Calculated results with some random noise added

crystal & space group & case & theory & remark & result \\
\hline
zinc oxide (ZnO) & - & Ag–Li complex (Ag$_{Zn}$–Li$_{i}$) & approximate hybrid DFT (HSE06) & - & binding energy (positive if they attract) (Fermi level at the conduction band's bottom) 0.75 eV \\
corundum (Al$_2$O$_3$) & - & Cl–Mg complex (Cl$_{O}$–Mg$_{Al}$) & approximate hybrid DFT (HSE06) & - & binding energy (positive if they attract) (between neutral defects) 7.85 eV \\
hafnium zirconium oxide (HfZrO$_4$) & Pc & Mg–Ta complex (Mg$_{Hf}$–Ta$_{Hf}$), modeled as an ordered alloy & approximate hybrid DFT (HSE06) & the host may rearrange around Mg_Hf–Ta_Hf(+2); the host may rearrange around Mg_Hf(+1); a lower state of Mg_Hf(+1) may be missing & binding energy (positive if they attract) (Mg_Hf(+1) + Ta_Hf(+1) → Mg_Hf–Ta_Hf(+2)) 0.22 eV \\
4H-SiC & - & F–Sc complex (F$_{C}$–Sc$_{Si}$) & approximate hybrid DFT (HSE06) & - & binding energy (positive if they attract) (F_C(+3) + Sc_Si(-1) → F_C–Sc_Si(+2)) 2.76 eV \\
2H-MoS$_2$ & P6$_3$/mmc & P–P complex (P$_{S}$–P$_{S}$) & approximate hybrid DFT (HSE06) & P_S–P_S(-2) has its parts in two layers & binding energy (positive if they attract) (Fermi level at the conduction band's bottom) -0.47 eV \\
rutile SnO$_2$ & - & Ga–H complex (Ga$_{Sn}$–H$_{i}$) & approximate hybrid DFT (HSE06) & - & binding energy (positive if they attract) (Ga_Sn(-1) + H_i(+1) → Ga_Sn–H_i(0)) 0.79 eV \\
cubic Y2O3 & Ia-3 & vacancy of O next to a vacancy of Y & approximate hybrid DFT (HSE06) & - & binding energy (positive if they attract) (Fermi level at the conduction band's bottom) -0.62 eV \\
monoclinic HfO2 & P21/c & La on Hf's site next to S on O's site & approximate hybrid DFT (HSE06) & the host may rearrange around La_Hf–S_O(+3); a level of La_Hf–S_O may be missing & binding energy (positive if they attract) (La_Hf(-1) + S_O(+4) → La_Hf–S_O(+3)) 0.91 eV \\
monoclinic ZrO2 & P21/c & Hf on Zr's site next to Nb on Zr's site & approximate hybrid DFT (HSE06) & - & binding energy (positive if they attract) (Hf_Zr(0) + Nb_Zr(+1) → Hf_Zr–Nb_Zr(+1)) -0.01 eV \\
zinc-blende GaAs & F-43m & As on Ga's site next to In on Ga's site & approximate hybrid DFT (HSE06) & - & binding energy (positive if they attract) (As_Ga(+1) + In_Ga(0) → As_Ga–In_Ga(+1)) 0.57 eV \\